Compound, Symmetry, Case, Theory, Remark, Result
amorphous 49B2O3–44La2O3–7Lu2O3 (mol%), -, -, ML-r²SCAN+rVV10, a learned potential made the glass, Young's modulus 73 GPa
TiFe2Si2, "I4/mmm, tetragonal", -, ML-r2SCAN, -, bulk modulus B_0 167 GPa
V(SO4)2(201), "C2/m, monoclinic", -, ML-r2SCAN, -, adsorption energy of H2O calculated with the r²SCAN functional -0.86 eV
CaNiNpO6, "C2/c, monoclinic", -, ML-r²SCAN+U, -, formation enthalpy -2.34 eV/atom
B2SF4, "I4mm, tetragonal", -, ML-GW (G0W0 from r²SCAN), -, predicted electronic band gap 8.95 eV
ScSeI, "Pmmn, orthorhombic", -, ML-r²SCAN+rVV10, -, average electron effective mass 1.35 m₀
Sc5RuPd4, "P4/mmm, tetragonal", -, ML-r2SCAN, -, elastic shear modulus 45.4 GPa
Al4CO4(110) (Cmc21) covered by Sc2Se3(001) (Fddd), -, -, ML-r²SCAN+rVV10, this method failed a lab check, work of separation 0.91 J m-2
La9ZnGa2Si9(100), "Cmcm, orthorhombic", -, ML-r2SCAN, -, work function φ 3.28 eV
SiCo2Ba(10-17), "R-3m, rhombohedral", -, ML-PBEsol, -, work function φ 2.81 eV
CdAlYTe4, "P212121, orthorhombic", -, ML-G0W0 with spin-orbit coupling, -, predicted electronic band gap 2.07 eV
Ca2NBr(101), "Pnma, orthorhombic", -, ML-r2SCAN, -, surface energy σ 0.60 J m-2
KMg2PTe, "C2/m, monoclinic", "phosphorus self-interstitial, defect formation energy minimized over growth conditions", ML-r²SCAN+rVV10 with HSE06 band edges, further charges may be stable, formation energy ΔE_f with the Fermi level at the center of the bandgap 1.94 eV
SiAs4Se8, "P-4, tetragonal", "neutral missing selenium atom, Se-rich", ML-r2SCAN, -, defect formation energy 1.06 eV
CaZrF6, R-3m, -, ML-r2SCAN, -, average electron effective mass 5.7 m₀
amorphous 95.8ZrO2–4.2Y2O3 (mol%), -, -, ML-r²SCAN+rVV10, a learned potential made the glass, formation energy -3.69 eV/atom